Surrogate-model predictions

| Crystal | Theory | Remark | Interface separation energy [J m⁻²] |
|---|---|---|---|
| TeO<sub>3</sub> (01-12) on top of ScAlO<sub>3</sub> (001) | ML-estimated r2SCAN+rVV10 | - | 2.76 |
| VTc (111) on top of Li (110) | ML-estimated r2SCAN+rVV10 | - | 2.43 |
| Mo<sub>2</sub>C (010) on top of Ti<sub>3</sub>SiC<sub>2</sub> (0001) | ML-estimated r2SCAN+rVV10 | - | 4.75 |
| Cu<sub>2</sub>HgSiSe<sub>4</sub> (010) on top of SrTiN<sub>2</sub> (001) | ML-estimated r2SCAN+rVV10 | - | 0.63 |
| Imma BaAg2(011) on R-3m PtCoO2(11-20) | ML-estimated r2SCAN+rVV10 | - | 2.04 |
| ZnTe (110) on top of Ge<sub>3</sub>N<sub>4</sub> (10-10) | ML-estimated r2SCAN+rVV10 | - | 1.41 |
| Ta (100) on top of fcc Co (111) | ML-estimated r2SCAN+rVV10 | - | 4.26 |
| CrO<sub>2</sub> (110) on top of InSb (110) | ML-estimated r2SCAN+rVV10 | this method failed a lab check: work of separation | 1.35 |
| Pm-3m Cu3Au(100) on Imm2 Cu2GeTe3(101) | ML-estimated r2SCAN+rVV10 | - | 1.76 |
| Hf<sub>2</sub>Si (001) on top of TeO<sub>2</sub> (101) | ML-estimated r2SCAN+rVV10 | this method failed a lab check: work of separation | 5.15 |
| AlTi<sub>4</sub>N<sub>3</sub> (0001) on top of SrWO<sub>4</sub> (001) | ML-estimated r2SCAN+rVV10 | this method failed a lab check: work of separation | 2.08 |
| Hf<sub>2</sub>Si (211) on top of Bi (01-12) | ML-estimated r2SCAN+rVV10 | - | 1.93 |
| LaNi<sub>2</sub> (111) on top of Ti<sub>3</sub>AlC (111) | ML-estimated r2SCAN+rVV10 | - | 2.99 |
| Mo (100) on top of Bi (0001) | ML-estimated r2SCAN+rVV10 | - | 2.57 |
| CuInSe<sub>2</sub> (101) on top of Ca<sub>2</sub>SnO<sub>4</sub> (010) | ML-estimated r2SCAN+rVV10 | - | 0.8 |
| Fm-3m Pt(111) on P3121 GeO2(10-10) | ML-estimated r2SCAN+rVV10 | this method failed a lab check: work of separation | 2.63 |
| bcc W (111) on top of LaCd (100) | ML-estimated r2SCAN+rVV10 | - | 3.35 |
| Ca (110) on top of Ba<sub>3</sub>P<sub>2</sub>O<sub>8</sub> (0001) | ML-estimated r2SCAN+rVV10 | this method failed a lab check: work of separation | 0.6 |
| Sc<sub>5</sub>Si<sub>3</sub> (10-10) on top of TiRu (111) | ML-estimated r2SCAN+rVV10 | - | 4.3 |
| I4/mcm Zr2Si(211) on Pm-3m AuZn(110) | ML-estimated r2SCAN+rVV10 | - | 2.91 |
| Tm (0001) on top of Nb<sub>2</sub>Se (001) | ML-estimated r2SCAN+rVV10 | - | 2.43 |
| P63/mmc Zr(0001) on Fd-3m YNi2(111) | ML-estimated r2SCAN+rVV10 | - | 3.29 |
| Nb<sub>2</sub>AlC (0001) on top of NaMgF<sub>3</sub> (001) | ML-estimated r2SCAN+rVV10 | this method failed a lab check: work of separation | 1.07 |
| LuRh<sub>2</sub> (100) on top of CaCd<sub>2</sub>P<sub>2</sub> (0001) | ML-estimated r2SCAN+rVV10 | this method failed a lab check: work of separation | 2.49 |